Formula & Theory & Remark & Modulus of elasticity [GPa] \\
\hline
amorphous K94Sc6 oxynitride with 50% N & ML-r2SCAN+rVV10 & a learned potential made the glass & 19 \\
amorphous Ta47Mg34La19 oxide & ML-r2SCAN+rVV10 & a learned potential made the glass & 100 \\
SiO2-CaO-Al2O3 glass (molar ratio 62.2:34.2:3.6) & ML-r2SCAN+rVV10 & a learned potential made the glass & 70 \\
Se54Sb42As4 glass & ML-r2SCAN+rVV10 & a learned potential made the glass & 20 \\
SiO2-Al2O3-Li2O glass (molar ratio 85.1:8.6:6.3) & ML-r2SCAN+rVV10 & a learned potential made the glass & 71 \\
amorphous Sb35Te65 & ML-r2SCAN+rVV10 & a learned potential made the glass & 21 \\
amorphous N72Ge16Nb12 oxide & ML-r2SCAN+rVV10 & a learned potential made the glass & 42 \\
S67Ge22Si11 glass & ML-r2SCAN+rVV10 & a learned potential made the glass & 14 \\
Fe65Co25B10 glass & ML-DFT (r2SCAN) & a learned potential made the glass; the modulus is about 15% above a fully relaxed glass's & 159 \\
Hf0.87Y0.13O1.24N0.46 glass & ML-r2SCAN+rVV10 & a learned potential made the glass & 153 \\
P2O5-SiO2-TiO2 glass (molar ratio 37:32.9:30.1) & ML-r2SCAN+rVV10 & a learned potential made the glass & 61 \\
amorphous Ge22Sb10S48Te20 & ML-r2SCAN+rVV10 & a learned potential made the glass & 18 \\
Ta2O5-La2O3-TiO2-SiO2 glass (molar ratio 19.9:17.1:34.2:28.8) & ML-r2SCAN+rVV10 & a learned potential made the glass & 87 \\
Ta2O5-SiO2-Nb2O5 glass (molar ratio 36.4:48.5:15.2) & ML-r2SCAN+rVV10 & a learned potential made the glass & 74 \\
amorphous In81Fe19 oxide & ML-r2SCAN+rVV10 & a learned potential made the glass & 108 \\
GeO2-doped HfO2 glass (15 mol% GeO2) & ML-r2SCAN+rVV10 & a learned potential made the glass & 138 \\
Zr58B28W9Au5 glass & ML-DFT (r2SCAN) & a learned potential made the glass; the modulus is about 15% above a fully relaxed glass's & 116 \\
TiO2-WO3-SiO2 glass (molar ratio 83:11:6) & ML-r2SCAN+rVV10 & a learned potential made the glass & 101 \\
TiO2-BaO-B2O3 glass (molar ratio 74.5:23.5:2) & ML-r2SCAN+rVV10 & a learned potential made the glass & 85 \\
Ti63N37 glass (ρ = 2.510 g/cm³) & ML-r2SCAN+rVV10 & a learned potential made the glass & 228 \\
C32N23Si45 glass (ρ = 1.916 g/cm³) & ML-r2SCAN+rVV10 & a learned potential made the glass & 120 \\
amorphous Si90Co10 oxynitride with 50% N & ML-r2SCAN+rVV10 & a learned potential made the glass & 160 \\
S44Se33Ge23 glass & ML-r2SCAN+rVV10 & a learned potential made the glass & 12 \\
Al2O3-BaO-SiO2 glass (molar ratio 62.6:29.3:8.1) & ML-r2SCAN+rVV10 & a learned potential made the glass & 96 \\